{"formula": "Sr2Cu(YO3)2", "sg": "#148", "case": "at 300 K", "xc": "ML-r²SCAN", "isotope-pure lattice thermal conductivity (LTC) [W/mK]": 3.01}
{"formula": "W7Mo5(110) surface", "sg": "#65", "xc": "ML-r²SCAN", "specific surface energy [J/m2]": 3.54}
{"formula": "V12Mo3N14", "sg": "#193", "xc": "ML-r²SCAN", "B0 [GPa]": 319}
{"formula": "CsPa3O8", "sg": "#206", "xc": "ML-HSE06", "optical dielectric constant": 4.09}
{"formula": "largely disordered Si3Nb on amorphous ZrO2 with 4.5 O/nm² between them", "xc": "ML-r²SCAN", "remark": "a learned potential made the glass; this method failed a lab check", "effective workfunction Φ_eff [eV]": 3.86}
{"formula": "LiF(100) [Fm-3m] deposited on Cd2GeAs4(001) [Pnma]", "xc": "ML-r2SCAN+rVV10", "remark": "this method failed a lab check", "ideal work of separation (W_sep) [J/m2]": 0.21}
{"formula": "IrO2(100) [P42/mnm]/InGaN2(010) [Pmc21] [wurtzite (10-10)]", "xc": "ML-r2SCAN+rVV10 with HSE06 band edges", "remark": "this method failed a lab check", "n-type Schottky barrier height [eV]": 0.41}
{"formula": "BaMgMnF7", "sg": "P21/c", "xc": "ML-HSE06", "optical dielectric constant": 2.33}